Surrogate-model predictions for materials that may not exist:

| Crystal | Symmetry | Case | Theory | Remark | Result |
|---|---|---|---|---|---|
| CdIn4P4Se | R3m | Dy on the Cd site (Dy_Cd) | ML-r²SCAN+rVV10 with HSE06 band edges | further charges may be stable; 4f levels left out | (+/0) donor level above the valence band 1.26 eV |
| Bi7MoSi8O28 | P1 | - | ML-DFT-HSE06 | - | estimated electronic band gap 2.74 eV |
| CsTaPoS2(001) | Cmc21 | - | ML-r²SCAN+rVV10 | - | IP 3.81 eV |
| Bi3AlO6 | Cmc21 | - | ML-DFT-r2SCAN | - | bulk elastic modulus 78 GPa |
| F-43m CdTe(110) on Fm-3m Be2C(111) | - | - | ML-r²SCAN+rVV10 | this method failed a lab check | interfacial work of separation 0.27 J m⁻² |
| glassy Al-Ta-Si-O (cation ratio Al:Ta:Si = 59:29:12) | - | - | ML-DFT-r2SCAN | a learned potential made the glass | estimated E_gap (incl. tail states) 3.87 eV |
| YAl0.5Sc0.5O3–K0.5Ag0.5SbO3 heterointerface, strained to SrTiO3 (001) | - | - | an ML model of a dielectric-dependent hybrid + SOC | this method failed a lab check | barrier height for holes going from YAl0.5Sc0.5O3 to K0.5Ag0.5SbO3 -0.66 eV |
| Zr2AlSi2(123) | Immm | - | ML-DFT-r2SCAN | - | work function Φ 4.18 eV |
| CeRh2GeSi | I4mm | - | ML-DFT-r2SCAN | - | unscreened plasma frequency 3.01 eV |
| amorphous Sb67W17Ge16 oxide | - | - | ML-DFT-r2SCAN | a learned potential made the glass | DC dielectric constant 14.3 |
| TaMoN/GaN (000-1) | - | - | ML-DFT-r2SCAN | - | interfacial energy σ -0.28 J m⁻² |
| Zr9Cu3Ni3Ir4Ru3 | P-6m2 | - | ML-DFT-r2SCAN | - | estimated electronic band gap 0.00 eV |